Calculated results with some random noise added

Within approximate DFT-HSE06, the iron-gallium pair (Fe_i–Ga_Si) in diamond cubic silicon in Fd-3m is found to have a transition level above valence band (+1/0) of 0.14 eV.

The hydrogen-strontium pair (H_i–Sr_Hf) in ferroelectric orthorhombic hafnia was studied in approximate DFT-HSE06 (remark: the host may rearrange around Sr_Hf–H_i(+1)), where its transition level above valence band (+1/-1) equals 1.34 eV.

The carbon-boron pair (CN–BSi) in β-silicon nitride was studied in approximate DFT-HSE06, where its binding energy (positive if they attract) (B_Si(-1) + C_N(-1) → B_Si–C_N(-2)) equals -0.6 eV.

Within approximate DFT-HSE06, Zn vacancy in zinc-blende ZnSe in F-43m is found to have a transition level above valence band (-1/-2) of 0.57 eV.

Within approximate DFT-r2SCAN, N migration by the interstitial mechanism in Y2O3 in Ia-3 (bixbyite, charge -3) (remark: In r2SCAN a form with the displaced host atom further from the guest, or the host further rearranged, lies up to 0.3 eV below the lowest compact form) is found to have a migration barrier (in all three dimensions) of 1.99 eV.

Mg on Sc's site next to Si on Sc's site in cubic Sc2O3 in Ia-3 was studied in approximate DFT-HSE06, where its binding energy (positive if they attract) (Fermi level at the conduction band's bottom) equals -0.27 eV.

Within approximate DFT-HSE06, the hydrogen-carbon pair (H_i–C_Si) in zinc blende SiGe (chemically ordered alloy) (remark: C_Si–H_i can rearrange into a lower defect; C_Si(0) can rearrange into a lower defect) is found to have a binding energy (positive if they attract) (Fermi level at mid-gap) of 0.88 eV.

C on N's site next to a vacancy of B in h-BN in P63/mmc was studied in approximate DFT-HSE06 (remark: C_N–v_B(0) can rearrange into a lower defect; C_N–v_B can rearrange into a lower defect; v_B can rearrange into a lower defect), where its binding energy (positive if they attract) (between neutral defects) equals 2.71 eV.

Within approximate DFT-HSE06, the oxygen-aluminum pair (O_i–Al_Si) in 4H-silicon carbide is found to have a transition level above valence band (-1/-3) of 2.96 eV.

Within approximate DFT-r2SCAN, Ga migration by the interstitial mechanism in YOF in R-3m (rhombohedral, charge +3) (remark: In r2SCAN a form with the displaced host atom further from the guest, or the host further rearranged, lies up to 0.4 eV below the lowest compact form; In r2SCAN the search met a form with two or more host atoms on other elements' sites, 2.1 eV under the path's top) is found to have a migration barrier (within the (0 0 1) plane) of 1.5 eV.

The vacancy-vacancy pair (VW–VW) in 2H-tungsten diselenide was studied in approximate DFT-HSE06, where its binding energy (positive if they attract) (v_W(-1) + v_W(-1) → v_W–v_W(-2)) equals 1.85 eV.

Within approximate DFT-HSE06, Al on Ge's site next to a vacancy of O in rutile GeO2 in P42/mnm is found to have a binding energy (positive if they attract) (Al_Ge(-1) + v_O(0) → Al_Ge–v_O(-1)) of 0.16 eV.

The scandium-boron pair (ScMg–BMg) in periclase (magnesium oxide) was studied in approximate DFT-HSE06, where its binding energy (positive if they attract) (Fermi level at the valence band's top) equals -0.34 eV.

Within approximate DFT-HSE06, Ca on Ga's site next to Zn on Ga's site in wurtzite GaN in P63mc is found to have a binding energy (positive if they attract) (between neutral defects) of 0.24 eV.

Hydrogen interstitial migration in orthorhombic disilicon dinitride oxide in Cmc21 (1- charge state) was studied in approximate DFT-HSE06, where its migration barrier (along [0 1 0]) equals 0.4 eV.

Within approximate DFT-HSE06, the vacancy-gallium pair (VAl–GaAl) in wurtzite aluminum nitride (remark: Ga_Al–v_Al can rearrange into a lower defect; v_Al can rearrange into a lower defect) is found to have a binding energy (positive if they attract) (between neutral defects) of -0.23 eV.